Estimates for ideal, clean interfaces

We ran ML-estimated r2SCAN+rVV10 on a rhodium (001)/yttrium fluoride (111) stack (remark: this method failed a lab check: a work of adhesion's change between two substrates) and found that its work of separation is 0.74 J/m².
When a thallium (0001)/lithium gallate (100) stack is calculated with ML-estimated r2SCAN+rVV10 (remark: this method failed a lab check: a work of adhesion's change between two substrates), the work of separation is 0.95 J/m².
When monoclinic molybdenum ditelluride (001)/molybdenum phosphide (10-10) is calculated with ML-estimated r2SCAN+rVV10, the work of separation is 0.56 J/m².
When a strontium (001)/zinc tungstate (010) stack is calculated with ML-estimated r2SCAN+rVV10 (remark: this method failed a lab check: a work of adhesion's change between two substrates), the work of separation is 1.36 J/m².
We ran ML-estimated r2SCAN+rVV10 on molybdenum phosphide (10-10)/beryllium sulfide (110) (remark: this method failed a lab check: work of separation) and found that its work of separation is 0.33 J/m².
When ruthenium dioxide (101)/CoPt (001) is calculated with ML-estimated r2SCAN+rVV10, the work of separation is 3.35 J/m².
When Fm-3m SnF3(100) on I-42m Cu2CdSiTe4(001) is calculated with ML-estimated r2SCAN+rVV10, the work of separation is 0.41 J/m².
We ran ML-estimated r2SCAN+rVV10 on I4/mcm Mo5Ge3(100) on R-3c AlF3(01-12) (remark: this method failed a lab check: work of separation) and found that its work of separation is 0.67 J/m².
When diplatinum silicide (100)/nickel subsulfide (10-11) is calculated with ML-estimated r2SCAN+rVV10, the work of separation is 1.84 J/m².
We ran ML-estimated r2SCAN+rVV10 on Pnma Ni2Ge(100) on Fd-3m LuIr2(100) and found that its work of separation is 3.78 J/m².
When SrTl (100)/scandium monogermanide (001) is calculated with ML-estimated r2SCAN+rVV10, the work of separation is 1.44 J/m².
We ran ML-estimated r2SCAN+rVV10 on lanthanum monotelluride (100)/AuZn (100) and found that its work of separation is 1.86 J/m².
We ran ML-estimated r2SCAN+rVV10 on tetragonal yttrium disilicide (001)/triiron silicide (111) and found that its work of separation is 3.28 J/m².
We ran ML-estimated r2SCAN+rVV10 on P21/c Pd7Se2(001) on P63/mmc Hf(0001) and found that its work of separation is 4.37 J/m².
When YAg (111)/PtTe (0001) is calculated with ML-estimated r2SCAN+rVV10, the work of separation is 1.85 J/m².
We ran ML-estimated r2SCAN+rVV10 on TaNi3 (010)/trititanium aluminide (10-10) and found that its work of separation is 5.48 J/m².